Approximate values from a learned model for real and hypothetical materials (not first-principles results).

Crystal & Theory & Interface energy [J/m²] \\
\hline
Pt7Cu on CdTe(001) & ML-r²SCAN & 0.58 \\
Cr3Ge on GaN(000-1) & ML-r²SCAN & 2.35 \\
O-terminated diamond(111)/ScRh$_{3}$ interface & ML-r²SCAN & -3.71 \\
3C-SiC(110)/Hf interface & ML-r²SCAN & 0.55 \\
BeTe(001)/AuSn interface & ML-r²SCAN & 0.61 \\
TiSi on InGaP2(110) & ML-r²SCAN & 0.69 \\
O-terminated diamond(111)/Nb$_{3}$Pt interface & ML-r²SCAN & -4.09 \\
Si(001)/Ti$_{5}$Ge$_{3}$ interface, with Pd segregated at the interface & ML-r²SCAN & 0.39 \\
Si(001)/HfGa$_{2}$ interface, with H segregated at the interface & ML-r²SCAN & 0.97 \\
GaN(0001)/PtSn$_{4}$ interface & ML-r²SCAN & 1.34 \\
GaAs(001)/RhTe$_{2}$ interface & ML-r²SCAN & 0.71 \\
CdSe(0001)/TiPt$_{3}$ interface & ML-r²SCAN & 1.02 \\
InP(110)/CoAl interface & ML-r²SCAN & 1.34 \\
NiSb on diamond(001) & ML-r²SCAN & 4.27 \\
4H-SiC(000-1)/Ca$_{5}$Au$_{2}$ interface & ML-r²SCAN & 1.40 \\
AlGaN$_{2}$(000-1)/TiIr interface & ML-r²SCAN & 0.01 \\
GaAs(110)/LaS interface & ML-r²SCAN & 0.53 \\
α-FeSi2 on InAs(110) & ML-r²SCAN & 1.78 \\
InAlAs$_{2}$(001)/Cu$_{2}$As interface & ML-r²SCAN & 0.50 \\
H-terminated diamond(111)/Ca$_{5}$Ge$_{3}$ interface & ML-r²SCAN & -0.33 \\
V3Ge on InGaAs2(001) & ML-r²SCAN & 0.75 \\
RhSi on CdZnTe2(001) & ML-r²SCAN & 1.30 \\
TiRh3 on AlAs(001) & ML-r²SCAN & 0.35 \\
4H-SiC(0001)/IrSn$_{2}$ interface & ML-r²SCAN & 1.56 \\